# Neural-network predictions for materials that may not exist

When tetragonal Sr2Nb5O9 (001) grown on tetragonal AlInP2 (100) [zincblende (110)] is calculated with ML-r2SCAN+rVV10 (remark: this method failed a lab check), the W_sep is 0.93 J/m2.
When the SiGe (50% Ge)/SiGe (84.375% Ge) interface grown on Ge(001) is calculated with ML-HSE06+SOC (remark: this method failed a lab check), the VBO (Si0.5Ge0.5 − Si0.15625Ge0.84375) is -0.19 eV.
When orthorhombic NbVO5 in Pmn21 is calculated with ML-r2SCAN+rVV10, the estimated E_gap is 2.21 eV.
We ran ML-r2SCAN meta-GGA on HgBiO2F in Cmcm and found that its r2SCAN electronic dielectric constant is 4.94.
We ran ML-r2SCAN meta-GGA on the interface between ZrVSi and 3C-SiC (001) and found that its specific interface energy γi is 1.98 J/m2.
We ran ML-r2SCAN meta-GGA on a dilute Si solute in fcc gold and found that its solution enthalpy referenced to the pure solute element is 0.98 eV.
When tetragonal SrBi5Ga8Th2O24(0 0 1) surface in P-4m2 is calculated with ML-r2SCAN meta-GGA, the specific surface energy is 0.88 J/m2.
We ran ML-r2SCAN meta-GGA on tetragonal Tl2Ti3O7 in P-421m and found that its r2SCAN electronic dielectric constant is 5.25.
We ran ML-DD-RSH-CAM on N on P's site in K3TlP2 in Ibam (remark: further charges may be stable) and found that its E(0/-1) - E_VBM is 1.71 eV.
When the (100) surface of SrCuGe in I41md is calculated with ML-r2SCAN meta-GGA, the specific surface energy is 0.92 J/m2.
We ran ML-r2SCAN meta-GGA on orthorhombic Y5Ga(0 1 0) surface in Cmmm and found that its work function Φ is 3.13 eV.
When a dilute Mo solute in cubic wolfram in Pm-3n is calculated with ML-r2SCAN meta-GGA, the solution enthalpy referenced to the pure solute element is 0.04 eV.
When orthorhombic SrCa3Nb2W2N10 in Pnnm is calculated with ML-r2SCAN meta-GGA, the static dielectric constant κ is 17.9.
We ran ML-r2SCAN meta-GGA on orthorhombic YRu2B2 in Fddd and found that its E_f is -0.60 eV per atom.
When barium vacancy diffusion in tetragonal Ba4SnTe5 in I4 (ion charge: 2, path: the easiest) is calculated with ML-HSE06 on a learned potential's paths, the activation barrier for hopping is 1.27 eV.
When Sc2Ga2Te in R-3m is calculated with ML-r2SCAN meta-GGA, the G-modulus is 49.0 GPa.
We ran ML-r2SCAN meta-GGA on melt-quenched amorphous Fe–Ta–Zr (84 at.% Fe, 8 at.% Ta and 8 at.% Zr) (remark: a learned potential made the glass; the modulus is about 15% above a fully relaxed glass's) and found that its Young modulus is 137 GPa.
We ran ML-r2SCAN meta-GGA on hexagonal silver metatitanate in P63/mcm and found that its incompressibility is 134 GPa.
When hexagonal Ta3Sb2S6 in P63/mcm is calculated with ML-r2SCAN meta-GGA, the E_f is -0.97 eV per atom.
When SrZrO3/La0.5Bi0.5Sc0.5Lu0.5O3 on SrTiO3(001) is calculated with an ML model of a dielectric-dependent hybrid+SOC (remark: this method failed a lab check), the VBO (SrZrO3 − La0.5Bi0.5Sc0.5Lu0.5O3) is -1.35 eV.
We ran ML-HSE06+SOC on the Si0.125Ge0.75Sn0.125/SiGe (28.125% Ge) interface grown on Ge(001) (remark: this method failed a lab check) and found that its CBO (Si0.71875Ge0.28125 − Si0.125Ge0.75Sn0.125) is -0.56 eV.
When Cu and Ni on each other's sites in Sc2Mg2Cu2AgNi in P-4m2 (charge: 0) is calculated with ML-r2SCAN meta-GGA, the formation energy of a close antisite pair is -0.08 eV.
We ran ML-GW (G0W0 from HSE06) on monoclinic RbPuF5 in C2/c and found that its estimated E_gap is 6.03 eV.
We ran ML-r2SCAN meta-GGA on rhombohedral V2NH(01-15) surface in R-3m and found that its work function Φ is 3.81 eV.